Surrogate-model predictions

wurtzite AlN, chlorine on the nitrogen site next to substitutional magnesium on the aluminum sublattice by estimated HSE06 -> binding energy when E_F lies at mid-gap 1.54 eV
CuAu-I ordered InGaAs2 (P-4m2), zinc replacing a gallium atom paired with a sodium atom at an interstitial site, an ordered alloy by ML-predicted HSE06 -> binding energy (positive if they attract) (Zn_Ga(-1) + Na_i(+1) → Zn_Ga–Na_i(0)) 0.38 eV
TiN, vacancy-mediated Ca_Ti (V_Ti partner), rock-salt by ML-estimated r2SCAN -> kinetic barrier to long-range diffusion 3.82 eV
cubic BAs, As_B-V_As complex by estimated HSE06 (remark: shallow levels aren't counted) -> position of the 0/-1 level above the VBM 1.54 eV
crystalline InGaZnO4, with Ga and Zn ordered in rows, first-neighbour pair formed by a single Zn vacancy and substitutional Si on the Ga site by surrogate HSE06 -> energy released by the reaction Si_Ga(+1) + v_Zn(-2) → Si_Ga–v_Zn(-1) 0.9 eV
4H-SiC, Ge on C's site next to interstitial Fe by ML-estimated HSE06 (remark: shallow levels aren't counted) -> ε(+2/+1) above the valence band maximum 0.62 eV
α-Al2O3 (R-3c), Ta_Al substitutional defect and W substituting for Al side by side by ML-HSE06 -> equilibrium binding energy at the valence band's top -2.22 eV
tetragonal SrTiO3, substitutional Ni on the Sr site paired with substitutional Al on the Ti site at nearest-neighbour distance by estimated HSE06 (remark: shallow levels aren't counted) -> transition level above valence band (0/-1) 0.52 eV
Hf0.5Zr0.5O2 in hafnia's polar orthorhombic form, with Hf and Zr in alternate (001) planes, single La atom replacing Hf and the Zn-on-Hf substitution on neighbouring sites by surrogate HSE06 -> association energy for La_Hf(-1) + Zn_Hf(0) → La_Hf–Zn_Hf(-1) 0.96 eV
zinc-blende GaP, Li on Ga's site next to Te on P's site by surrogate HSE06 (remark: shallow levels aren't counted) -> 0/-1 level below the conduction band minimum 1.98 eV
cubic diamond (carbon), defect pair of vanadium on a lattice site and Al on a lattice site by ML-estimated HSE (remark: shallow levels aren't counted) -> transition level below conduction band (-1/-2) 0.33 eV
cubic GaAs, nearest-neighbor pair of a Ta_Ga substitution and a F_As substitution by estimated HSE06 (remark: shallow levels aren't counted) -> +2/0 level, VBM-referenced 0.58 eV